Estimated by a model fitted to DFT

ML-r²SCAN+rVV10 predicts that cubic BaO (100)/hexagonal WSe2 (0001) has an ideal work of separation of 0.42 J/m².